Surrogate-model predictions

monoclinic HfO2, Ca_Hf-Ca_Hf pair
functional: ML-HSE06
binding energy in the neutral charge state: 0.58 eV

monoclinic ZrO2 in P21/c, Na-on-Zr substitution and a single Ge atom replacing Zr side by side
functional: estimated HSE06
binding energy for E_F pinned at the host's own trapped hole's level: -0.08 eV

4H-SiC, B substituting for Si in the first coordination shell of the N_i defect
functional: ML-predicted HSE06
fixed-charge binding energy for B_Si(-1) + N_i(-1) → B_Si–N_i(-2): 0.38 eV

c-Si, complex of a single Cl interstitial and C at an interstitial site at nearest-neighbour separation
functional: surrogate HSE06
binding energy (positive if they attract) (C_i(0) + Cl_i(+1) → C_i–Cl_i(+1)): 1.6 eV